Surrogate-model predictions

crystal  case  method  remark  result
4H-SiC  O_Si substitution beside Ga replacing a C atom  surrogate HSE06  -  binding energy with pair and constituents neutral 2.95 eV
polar orthorhombic HfO2  Cu_Hf-Ti_Hf pair  estimated HSE06  -  binding energy (positive if they attract) (Fermi level at the host's own trapped hole's level) 0.22 eV
alpha-Al2O3  complex of lithium in place of one aluminum atom and substitutional selenium on the oxygen sublattice  ML-HSE06  shallow levels aren't counted  ε(+4/+3) referenced to the valence band edge 0.7 eV
wurtzite GaN  one F atom in an interstitial position in the first coordination shell of the Hf_Ga substitutional defect  estimated HSE06  shallow levels aren't counted  (+2/+1) level measured from the valence band maximum 0.21 eV